Te-Al-Co-S glass (14 at.% Al, 8 at.% Co and 8 at.% S, balance Te) | ML-r2SCAN+rVV10 (remark: a learned potential made the glass) | energy of formation ΔE_f: -0.18 eV/atom
LaY2ScSi3 (lanthanum yttrium scandium silicide) [P1] | ML-DFT-r2SCAN | bulk elastic modulus: 74 GPa
Ge3Hf4PSe4 [P-42m] | ML-DFT-PBEsol | bulk resistivity at room temperature: 16.8 μΩ cm
GeAl7N8 [Cm], N vacancy | ML-DD-RSH-CAM (remark: further charges may be stable) | E(0/-) - E_VBM: 3.51 eV
Sb [R-3m], platinum dissolved at low concentration | ML-r2SCAN+rVV10 | solution energy relative to the elemental solute: 0.11 eV
Ni3Rh2CdGa4Pb [P4/nmm] | ML-DFT-r2SCAN | bulk elastic modulus: 109 GPa
Mg3InN [Pm-3m] | ML-r2SCAN+rVV10 | plasma frequency ω_p: 5.20 eV
C16H20N2O6 [P-1], (001) surface, from the bulk band edges | ML-DFT-HSE06 | ionisation energy: 6.09 eV
a-Mg2Nd2O5 gate dielectric on AlGaAs2 | ML-r2SCAN with hybrid band edges (remark: a learned potential made the glass; this method failed a lab check; 4f levels left out) | conduction band offset (Mg2Nd2O5 relative to AlGaAs2): 1.13 eV
C5H3N3O5 [Pccn] | ML-PBE0 | high-frequency dielectric constant ε_∞: 2.73
PtAu2Cl8 (platinum gold chloride) [P-1] | ML-r2SCAN+rVV10 | shear modulus G: 7.8 GPa
AuAl2 (111)/PdSe2 monolayer | ML-r2SCAN+rVV10 | unrelaxed work of adhesion: 2.08 J/m^2
Na5YMg2B4H24 [P212121] | ML-DFT-HSE06 | high-frequency dielectric constant ε_∞: 2.75
Ba2Fe4Mn4O13Ta2 [R3m] | ML-DFT-r2SCAN | bulk elastic modulus: 143 GPa
InGa7Sb6As2 [C2221], (001) surface | ML-RPBE | DFT-RPBE OH adsorption energy: 0.15 eV
P6_3/mmc NiSb (10-11) contact to R-3c GaF3 (10-14) | ML-r2SCAN+rVV10 with HSE06 band edges (remark: this method failed a lab check) | Schottky barrier to the conduction band: 1.91 eV